Machine-learning estimates, not calculations

α-GaN, Hf–Fe complex (HfGa–FeGa) by ML-HSE06 -> complex binding energy (> 0 is attractive) for neutral defects 1.14 eV
monoclinic O$_{2}$Zr (space group P2$_{1}$/c), Te–La complex (TeO–LaZr) by estimated HSE06 -> complex binding energy (> 0 is attractive) for La$_{\mathrm{Zr}}$′ + Te$_{\mathrm{O}}^{••••••}$ → (La$_{\mathrm{Zr}}$-Te$_{\mathrm{O}}$)$^{•••••}$ 1.71 eV
orthorhombic HfO$_{2}$ (space group Pca2$_{1}$), vacancy–Te complex (VO–TeO) by ML-predicted HSE06 -> complex binding energy (> 0 is attractive) for neutral defects 0.91 eV
zinc-blende Si$_{0.5}$Ge$_{0.5}$ (space group F$\bar{4}$3m), Sb–Pt complex (SbSi–PtSi), alloy in an ordered configuration by estimated HSE06 -> complex binding energy (> 0 is attractive) for Pt$_{\mathrm{Si}}$′ + Sb$_{\mathrm{Si}}^{•}$ → (Pt$_{\mathrm{Si}}$-Sb$_{\mathrm{Si}}$)$^{×}$ 0.28 eV
wurtzite AlN, Te–Ca complex (TeN–CaAl) by ML-predicted HSE06 -> complex binding energy (> 0 is attractive) for Ca$_{\mathrm{Al}}$′ + Te$_{\mathrm{N}}^{×}$ → (Ca$_{\mathrm{Al}}$-Te$_{\mathrm{N}}$)′ 0.57 eV
β-CSi, Ti–Ga complex (TiC–GaC) by estimated HSE06 -> complex binding energy (> 0 is attractive) for Ga$_{\mathrm{C}}$′ + Ti$_{\mathrm{C}}^{×}$ → (Ga$_{\mathrm{C}}$-Ti$_{\mathrm{C}}$)′ 0.07 eV
α-Al$_{2}$O$_{3}$, F–Cl complex (F$_{\mathrm{i}}$–Cl$_{\mathrm{O}}$) by ML-predicted HSE06 -> complex binding energy (> 0 is attractive) for Cl$_{\mathrm{O}}^{•}$ + F$_{\mathrm{i}}^{×}$ → (Cl$_{\mathrm{O}}$-F$_{\mathrm{i}}$)$^{•}$ 0.59 eV
2H-Se$_{2}$W, S–F complex (SSe–FSe) by surrogate HSE06 -> complex binding energy (> 0 is attractive) for Fermi level at the conduction band minimum 0.19 eV